According to ML-r2SCAN and r2SCAN+rVV10, Rb₂AcUSe₄ [P2/m, #10] has an α_e of 35.5 Å³ per formula unit.